Surrogate-model predictions for materials that may not exist (not simulated directly).

| Crystal | Symmetry | Method | Elastic constant (C11) [GPa] |
|---|---|---|---|
| YNa | Pm-3m | ML-r2SCAN | 29 |